ML-DD-r2SCANH with spin-orbit coupling gives monoclinic Pt2CuS4 (No. 10) an offset of the lowest direct gap above the band gap computed with DD-r²SCANH of 0.226 eV. ML-DD-r2SCANH with spin-orbit coupling gives K4BaSr3As4O12 (P1) an offset of the lowest direct gap above the band gap computed with DD-r²SCANH of 0.054 eV. ML-DD-r2SCANH with spin-orbit coupling gives monoclinic CdMg2S3 (No. 9) an offset of the lowest direct gap above the band gap computed with DD-r²SCANH of 0.000 eV. ML-DD-r2SCANH with spin-orbit coupling predicts that rhombohedral RhGeAsO6 (No. 146) has an offset of the lowest direct gap above the band gap computed with DD-r²SCANH of 0.064 eV. ML-DD-r2SCANH with spin-orbit coupling gives monoclinic Al2La4O9 (No. 12) an offset of the lowest direct gap above the band gap computed with DD-r²SCANH of 0.040 eV. ML-DD-r2SCANH with spin-orbit coupling gives Mg5S4Se (R3m) an offset of the lowest direct gap above the band gap computed with DD-r²SCANH of 0.000 eV. ML-DD-r2SCANH with spin-orbit coupling predicts that trigonal Th2CeTb3O9F3 (No. 143) (remark: 4f levels left out) has an offset of the lowest direct gap above the band gap computed with DD-r²SCANH of 0.027 eV. ML-DD-r2SCANH with spin-orbit coupling gives orthorhombic PbAg2SrS4 (No. 23) an offset of the lowest direct gap above the band gap computed with DD-r²SCANH of 0.327 eV. ML-DD-r2SCANH with spin-orbit coupling gives tetragonal SnSi3C4 (No. 121) an offset of the lowest direct gap above the band gap computed with DD-r²SCANH of 0.048 eV. ML-DD-r2SCANH with spin-orbit coupling gives rhombohedral GaSb7O12 (No. 167) an offset of the lowest direct gap above the band gap computed with DD-r²SCANH of 0.066 eV. ML-DD-r2SCANH with spin-orbit coupling gives trigonal Au6KRb3S5 (No. 157) an offset of the lowest direct gap above the band gap computed with DD-r²SCANH of 0.083 eV. ML-DD-r2SCANH with spin-orbit coupling gives orthorhombic lanthanum oxycyanamide (No. 64) an offset of the lowest direct gap above the band gap computed with DD-r²SCANH of 0.030 eV. ML-DD-r2SCANH with spin-orbit coupling predicts that rhombohedral barium fluorogermanate (No. 166) has an offset of the lowest direct gap above the band gap computed with DD-r²SCANH of 0.000 eV. ML-DD-r2SCANH with spin-orbit coupling gives Hg2W2O7 (P-1) an offset of the lowest direct gap above the band gap computed with DD-r²SCANH of 0.148 eV. ML-DD-r2SCANH with spin-orbit coupling predicts that orthorhombic SrLuB3PbO9 (No. 35) has an offset of the lowest direct gap above the band gap computed with DD-r²SCANH of 0.232 eV. ML-DD-r2SCANH with spin-orbit coupling predicts that SrMg3TiN4 (I41/a) has an offset of the lowest direct gap above the band gap computed with DD-r²SCANH of 0.129 eV. ML-DD-r2SCANH with spin-orbit coupling predicts that monoclinic C17H16O2 (No. 4) has an offset of the lowest direct gap above the band gap computed with DD-r²SCANH of 0.033 eV. ML-DD-r2SCANH with spin-orbit coupling predicts that rhombohedral W5Se4S6 (No. 160) has an offset of the lowest direct gap above the band gap computed with DD-r²SCANH of 0.209 eV. ML-DD-r2SCANH with spin-orbit coupling gives SrZn15S16 (Pm) an offset of the lowest direct gap above the band gap computed with DD-r²SCANH of 0.000 eV. ML-DD-r2SCANH with spin-orbit coupling gives Cd2Cu4Ge2TeSe3S4 (P-1) an offset of the lowest direct gap above the band gap computed with DD-r²SCANH of 0.003 eV. ML-DD-r2SCANH with spin-orbit coupling predicts that cubic sulfuric anhydride (No. 227) has an offset of the lowest direct gap above the band gap computed with DD-r²SCANH of 0.081 eV. ML-DD-r2SCANH predicts that orthorhombic Sc2GeO5 (No. 36) has an offset of the lowest direct gap above the band gap computed with DD-r²SCANH of 0.031 eV. ML-DD-r2SCANH with spin-orbit coupling predicts that monoclinic ZrSnTl2S4 (No. 15) has an offset of the lowest direct gap above the band gap computed with DD-r²SCANH of 0.619 eV. ML-DD-r2SCANH with spin-orbit coupling gives monoclinic silver plumbite (No. 15) an offset of the lowest direct gap above the band gap computed with DD-r²SCANH of 0.333 eV. ML-DD-r2SCANH with spin-orbit coupling gives monoclinic ZrMgK2Se3S (No. 6) an offset of the lowest direct gap above the band gap computed with DD-r²SCANH of 0.009 eV. ML-DD-r2SCANH gives Lu3Al5O12 (Ia-3d) an offset of the lowest direct gap above the band gap computed with DD-r²SCANH of 0.000 eV. ML-DD-r2SCANH with spin-orbit coupling predicts that SbSiBi4Te3 (P-3) has an offset of the lowest direct gap above the band gap computed with DD-r²SCANH of 0.108 eV. ML-DD-r2SCANH with spin-orbit coupling gives triclinic Ta3GaO9 (No. 2) an offset of the lowest direct gap above the band gap computed with DD-r²SCANH of 0.051 eV. ML-DD-r2SCANH with spin-orbit coupling predicts that orthorhombic SnAl3ZnN5 (No. 17) has an offset of the lowest direct gap above the band gap computed with DD-r²SCANH of 0.000 eV. ML-DD-r2SCANH with spin-orbit coupling predicts that orthorhombic ScO3 (No. 38) has an offset of the lowest direct gap above the band gap computed with DD-r²SCANH of 0.054 eV. ML-DD-r2SCANH with spin-orbit coupling gives In7S10 (R32) an offset of the lowest direct gap above the band gap computed with DD-r²SCANH of 0.009 eV. ML-DD-r2SCANH with spin-orbit coupling gives monoclinic PtCaSr3O6 (No. 4) an offset of the lowest direct gap above the band gap computed with DD-r²SCANH of 0.022 eV.